Values estimated by a neural network for possibly hypothetical materials

ML-r²SCAN with HSE06 band edges run on Ce6Y13HS9O22 [Pca21, no. 29], V_Y, optimal growth conditions for forming the defect (remark: further charges may be stable) finished: ΔHf (EF = E_VBM + Eg/2) = 2.58 eV
an ML model of the study of a defect (r²SCAN, against HSE06's band edges) run on Ga3AlN4 [Cm, no. 8], Mg_Ga (remark: further charges may be stable) finished: defect formation energy at mid-gap under the most favorable growth conditions = 0.70 eV
ML-r²SCAN+rVV10 with HSE06 band edges run on RbAgHfS3 [P3], Ni on Ag's site, in the growth that favours it most (remark: further charges may be stable) finished: ΔHf (EF = E_VBM + Eg/2) = 0.53 eV
ML-r²SCAN+rVV10 with HSE06 band edges run on LiRhS2 [P3m1, no. 156], Cu_Li, optimal growth conditions for forming the defect (remark: further charges may be stable) finished: ΔHf (EF = E_VBM + Eg/2) = 0.03 eV